compound & space group & case & functional & remark & result \\
\hline
a-La$_{0.8}$Al$_{0.2}$O$_{1.5}$/single-layer WSe$_2$ insulator-semiconductor interface & - & - & ML-r2SCAN with hybrid band edges & a learned potential made the glass; this method failed a lab check & electron barrier 3.0 eV \\
Zn$_2$CF$_8$ & C2/m, No. 12 & - & ML-r2SCAN & - & bulk modulus 65 GPa \\
Mg3Ni & P-3 & (01-11) surface & ML-r2SCAN & - & surface energy 0.9 J/m² \\
YCo2CuN & Cmcm & - & ML-r2SCAN & - & plasma frequency 2.6 eV \\
Pt & Pm-3n & dilute Ni solute & ML-r2SCAN & - & heat of solution from its element -0.3 eV \\
BaSr$_2$Cu$_2$ & P4/mbm, No. 127 & - & ML-r2SCAN & - & shear modulus 12 GPa \\
WRh$_3$ in contact with GaSb (110) & - & - & ML-r2SCAN & - & interface energy 0.4 J/m² \\
a-Nb$_{0.51}$Al$_{0.23}$Ga$_{0.19}$Pb$_{0.07}$O$_{1.975}$ & - & - & ML-r2SCAN+rVV10 & a learned potential made the glass & Young's modulus 78 GPa \\
P$\bar{1}$ CaGe$_2$O$_5$ (010) on a F$\bar{4}$3m GaAs (100) substrate & - & - & ML-r2SCAN+rVV10 with HSE06 band edges & - & valence offset (film less substrate) -3.8 eV \\
a-Ge$_{0.49}$Si$_{0.06}$Te$_{0.31}$Se$_{0.14}$ & - & - & an ML model of a learned potential & - & density 4.9 g/cm³ \\
Cmcm NiB(110) on P63mc BeO(10-10) & - & - & ML-r2SCAN+rVV10 & this method failed a lab check & work of separation 1.0 J/m² \\
Sr$_2$AgPuO$_6$ & C2/m, No. 12 & - & ML-r2SCAN & - & hole mass 3.0 m_e \\